Machine-learning estimates, not calculations

Task: estimate the surrogate hybrid DFT (HSE06) result for the (Ca_{Zn}–V_{O}) defect complex in ZnO (zinc(II) oxide) (remark: shallow levels aren't counted).
Answer: trap level Et − Ev (2+/0) 1.72 eV

Q: What does ML-estimated hybrid DFT (HSE06) give for the (Crᵢ–Hᵢ) defect complex in ZnSe (zinc(II) selenide) (remark: shallow levels aren't counted)?
A: The trap level Et − Ev (+/0) is 1.4 eV.

Q: What does ML-estimated hybrid DFT (HSE06) give for the (Li_{Zr}–N_{O}) defect complex in monoclinic zirconium dioxide (remark: shallow levels aren't counted)?
A: The trap level Et − Ev (5+/4+) is 0.49 eV.

Q: What does surrogate hybrid DFT (HSE06) give for the (Zn_{Si}–Feᵢ) defect complex in low quartz (silicon dioxide) (remark: shallow levels aren't counted)?
A: The trap level Et − Ev (0/-) is 2.84 eV.

Task: estimate the ML-estimated hybrid DFT (HSE06) result for the (Ca_{Si}–Mg_{Si}) defect complex in β-silicon nitride (remark: shallow levels aren't counted).
Answer: trap level Et − Ev (-/2-) 1.77 eV

Task: estimate the surrogate hybrid DFT (HSE06) result for the (Zn_{Hf}–V_{O}) defect complex in HfZrO₄ (HZO) [Pc] (an ordered alloy) (remark: shallow levels aren't counted).
Answer: trap level Et − Ev (2-/4-) 5.32 eV

Task: estimate the ML-hybrid DFT (HSE06) result for the (Cl_{O}–Mn_{Ti}) defect complex in rutile titania [P4₂/mnm] (remark: shallow levels aren't counted).
Answer: trap level Et − Ev (+/0) 1.64 eV

Task: estimate the ML-predicted hybrid DFT (HSE06) result for the (As_{Ge}–Nb_{Ge}) defect complex in rutile germania [P4₂/mnm] (remark: shallow levels aren't counted).
Answer: trap level Et − Ev (2+/0) 3 eV

Task: estimate the ML-predicted hybrid DFT (HSE06) result for the (Nb_{Ge}–Sn_{Ge}) defect complex in zinc blende SiGe (an ordered alloy) (remark: shallow levels aren't counted).
Answer: trap level Et − Ev (+/0) 0.77 eV

Q: What does ML-hybrid DFT (HSE06) give for Se on O's site next to interstitial F in α-Al2O3 [R-3c] (remark: shallow levels aren't counted)?
A: The trap level Et − Ev (+/0) is 2.6 eV.

Q: What does surrogate hybrid DFT (HSE06) give for La on Hf's site next to interstitial N in HfSiO4 [I41/amd] (remark: shallow levels aren't counted)?
A: The trap level Et − Ev (0/-) is 3.06 eV.

Q: What does ML-hybrid DFT (HSE06) give for the (F_{S}–Ti_{Zn}) defect complex in sphalerite (zinc sulphide) (remark: shallow levels aren't counted)?
A: The trap level Et − Ev (+/-) is 2.7 eV.

Task: estimate the ML-predicted hybrid DFT (HSE06) result for P on Si's site next to interstitial Fe in diamond cubic Si [Fd-3m] (remark: shallow levels aren't counted).
Answer: trap level Et − Ev (+/0) 1.12 eV

Task: estimate the estimated hybrid DFT (HSE06) result for the (B_{Hf}–Liᵢ) defect complex in monoclinic hafnia (remark: shallow levels aren't counted).
Answer: trap level Et − Ev (2+/+) 0.39 eV

Q: What does ML-estimated hybrid DFT (HSE06) give for the (Fe_{Sn}–Hf_{Sn}) defect complex in rutile stannic oxide [P4₂/mnm] (remark: shallow levels aren't counted)?
A: The trap level Et − Ev (+/0) is 1 eV.

Task: estimate the ML-estimated hybrid DFT (HSE06) result for the (N_{Ga}–Hᵢ) defect complex in GaN (gallium(III) nitride) (remark: shallow levels aren't counted).
Answer: trap level Et − Ev (2+/+) 0.66 eV

Q: What does ML-predicted hybrid DFT (HSE06) give for the (Hf_{Sc}–Te_{O}) defect complex in cubic scandia (remark: shallow levels aren't counted)?
A: The trap level Et − Ev (3+/+) is 1.63 eV.

Q: What does surrogate hybrid DFT (HSE06) give for Si on La's site next to interstitial N in rhombohedral LaAlO3 [R-3c] (remark: shallow levels aren't counted)?
A: The trap level Et − Ev (0/2-) is 4.61 eV.

Task: estimate the ML-estimated hybrid DFT (HSE06) result for the (C_{S}–Lu_{Mo}) defect complex in molybdenite (molybdenum disulphide) [P6₃/mmc] (remark: shallow levels aren't counted).
Answer: trap level Et − Ev (0/-) 0.32 eV

Task: estimate the ML-predicted hybrid DFT (HSE06) result for the (V_{O}–Beᵢ) defect complex in bixbyite yttria (remark: shallow levels aren't counted).
Answer: trap level Et − Ev (2+/0) 4.59 eV

Task: estimate the estimated hybrid DFT (HSE06) result for the (As_{In}–W_{In}) defect complex in InP (indium(III) phosphide) (remark: shallow levels aren't counted).
Answer: trap level Et − Ev (2+/+) 0.73 eV

Task: estimate the surrogate hybrid DFT (HSE06) result for As on C's site next to P on Si's site in 4H-SiC [P63mc] (remark: shallow levels aren't counted).
Answer: trap level Et − Ev (2+/0) 2.55 eV

Q: What does estimated hybrid DFT (HSE06) give for Y on B's site next to Zr on B's site in BN [F-43m] (remark: shallow levels aren't counted)?
A: The trap level Et − Ev (2+/+) is 0.17 eV.

Q: What does ML-predicted hybrid DFT (HSE06) give for the (In_{Al}–V_{N}) defect complex in AlN (aluminum nitride) (remark: shallow levels aren't counted)?
A: The trap level Et − Ev (+/0) is 3.9 eV.

Task: estimate the ML-estimated hybrid DFT (HSE06) result for the (As_{O}–Y_{Ga}) defect complex in InGaZnO₄ (IGZO) [P2/m] (an ordered alloy) (remark: shallow levels aren't counted).
Answer: trap level Et − Ev (0/-) 2.3 eV

Task: estimate the estimated hybrid DFT (HSE06) result for the (C_{O}–Sc_{Mg}) defect complex in MgO (magnesia) (remark: shallow levels aren't counted).
Answer: trap level Et − Ev (3+/2+) 1.72 eV

Task: estimate the ML-predicted hybrid DFT (HSE06) result for the (F_{As}–Asᵢ) defect complex in AlAs (aluminum arsenide) (remark: shallow levels aren't counted).
Answer: trap level Et − Ev (0/-) 1.39 eV

Q: What does ML-hybrid DFT (HSE06) give for C on Ge's site next to interstitial Mn in diamond-cubic Ge [Fd-3m] (remark: shallow levels aren't counted)?
A: The trap level Et − Ev (+/0) is 0.53 eV.

Q: What does estimated hybrid DFT (HSE06) give for the (Hf_{W}–Re_{W}) defect complex in 2H-tungsten diselenide [P6₃/mmc] (remark: shallow levels aren't counted)?
A: The trap level Et − Ev (0/-) is 0.2 eV.

Q: What does estimated hybrid DFT (HSE06) give for the (Sc_{Ga}–Zn_{Ga}) defect complex in β-gallium(III) oxide [C2/m] (remark: shallow levels aren't counted)?
A: The trap level Et − Ev (+/0) is 0.65 eV.

Task: estimate the surrogate hybrid DFT (HSE06) result for the (Ge_{W}–Li_{W}) defect complex in 2H-tungsten disulphide [P6₃/mmc] (remark: shallow levels aren't counted).
Answer: trap level Et − Ev (-/2-) 0.63 eV